# Neural-network predictions for possibly hypothetical materials

Q: What does ML-DFT-HSE06 give for NiInCr4Se8 in F-43m?
A: The electronic permittivity is 10.2.